# Machine-learning estimates for possibly hypothetical materials (not first-principles results)

1. Ba$_3$Sr$_2$Ga$_2$ [No. 12]: ML-DFT (r2SCAN) transverse wave speed c$_T$ 1.4 km s⁻¹
2. TbRhBi2 [Immm]: ML-DFT (r2SCAN) transverse wave speed c$_T$ 1.6 km s⁻¹
3. Mg$_6$Ge$_2$N [No. 225]: ML-DFT (r2SCAN) transverse wave speed c$_T$ 3.6 km s⁻¹
4. Y$_5$ScSb$_4$ [No. 123]: ML-DFT (r2SCAN) transverse wave speed c$_T$ 2.5 km s⁻¹
5. Ca2Ga2O2S3 [P-3m1]: ML-r2SCAN+rVV10 transverse wave speed c$_T$ 2.9 km s⁻¹
6. CsKHfO$_3$ [No. 63]: ML-r2SCAN+rVV10 transverse wave speed c$_T$ 2.0 km s⁻¹
7. LuTiSb [No. 81]: ML-DFT (r2SCAN) transverse wave speed c$_T$ 2.4 km s⁻¹
8. Sr$_2$Co$_3$ [No. 164]: ML-r2SCAN+rVV10 transverse wave speed c$_T$ 1.9 km s⁻¹
9. KBi$_2$F$_7$ [No. 14]: ML-r2SCAN+rVV10 transverse wave speed c$_T$ 1.9 km s⁻¹
10. Ba$_2$GeSn$_2$ [No. 12]: ML-DFT (r2SCAN) transverse wave speed c$_T$ 1.9 km s⁻¹
11. Am$_4$O [No. 43]: ML-DFT (r2SCAN) transverse wave speed c$_T$ 1.3 km s⁻¹
12. SrZr$_2$Pt$_2$ [No. 139]: ML-DFT (r2SCAN) transverse wave speed c$_T$ 2.1 km s⁻¹
13. Ag2HfSnS4 [Pmn21]: ML-DFT (r2SCAN) transverse wave speed c$_T$ 1.4 km s⁻¹
14. UNb3S10 [Fddd]: ML-r2SCAN+U transverse wave speed c$_T$ 2.3 km s⁻¹
15. Cr$_5$O$_6$ [No. 163]: ML-DFT (r2SCAN) transverse wave speed c$_T$ 3.7 km s⁻¹
16. Sc$_2$NbB$_6$ [No. 191]: ML-DFT (r2SCAN) transverse wave speed c$_T$ 6.6 km s⁻¹
17. Y2Ru2GeSi [R-3m]: ML-DFT (r2SCAN) transverse wave speed c$_T$ 2.8 km s⁻¹
18. Ba$_2$Ga$_3$Si [No. 25]: ML-DFT (r2SCAN) transverse wave speed c$_T$ 2.8 km s⁻¹
19. SbP [P2/m]: ML-r2SCAN+rVV10 transverse wave speed c$_T$ 2.1 km s⁻¹
20. SrCuN$_3$ [No. 12]: ML-DFT (r2SCAN) transverse wave speed c$_T$ 2.1 km s⁻¹
21. Sr6ZnIr2O12 [C2/m]: ML-DFT (r2SCAN) transverse wave speed c$_T$ 3.1 km s⁻¹
22. La$_8$FeCu$_2$ [No. 12]: ML-DFT (r2SCAN) transverse wave speed c$_T$ 1.4 km s⁻¹
23. Zr$_4$Sc$_2$Ta$_4$Si$_3$C$_6$ [No. 62]: ML-DFT (r2SCAN) transverse wave speed c$_T$ 4.0 km s⁻¹
24. La$_2$Pd$_3$Si$_5$ [No. 72]: ML-DFT (r2SCAN) transverse wave speed c$_T$ 3.0 km s⁻¹
25. Ca$_3$Gd$_5$B$_6$Ru$_2$Rh$_8$ [No. 166]: ML-DFT (r2SCAN) transverse wave speed c$_T$ 2.6 km s⁻¹
26. Na18Te6RuN2O10 [C2/m]: ML-r2SCAN+rVV10 transverse wave speed c$_T$ 2.3 km s⁻¹
27. LiBe$_2$AlS$_4$ [No. 121]: ML-DFT (r2SCAN) transverse wave speed c$_T$ 4.4 km s⁻¹
28. IrCa$_4$Ga$_5$ [No. 10]: ML-DFT (r2SCAN) transverse wave speed c$_T$ 2.4 km s⁻¹
29. La$_3$Pt$_2$Zn$_4$ [No. 12]: ML-DFT (r2SCAN) transverse wave speed c$_T$ 1.4 km s⁻¹
30. RaAgAuGeS$_4$ [No. 5]: ML-r2SCAN+rVV10 transverse wave speed c$_T$ 1.6 km s⁻¹
31. SrPd$_3$Ag$_9$ [No. 12]: ML-DFT (r2SCAN) transverse wave speed c$_T$ 1.8 km s⁻¹
32. C10H11GaNO8 [P-1]: ML-r2SCAN+rVV10 transverse wave speed c$_T$ 2.5 km s⁻¹